| formula | method | remark | n-type Schottky barrier height [eV] |
|---|---|---|---|
| cubic bismuth orthosilicate (100) covered by cubic zirconium nitride (100) | ML-r²SCAN+rVV10 with HSE06 band edges | this method failed a lab check | 1.82 |
| orthorhombic SrCaGe(100) covered by titanium disilicide (021) (Cmcm) | ML-r²SCAN+rVV10 with HSE06 band edges | this method failed a lab check | 0.56 |
| cubic potassium zinc fluoride (100) covered by titanium disilicide (001) (Cmcm) | ML-r²SCAN+rVV10 with HSE06 band edges | this method failed a lab check | 2.46 |
| P-62m TaN(10-10) on Cm B4C(010) | ML-r²SCAN+rVV10 with HSE06 band edges | this method failed a lab check | 2.30 |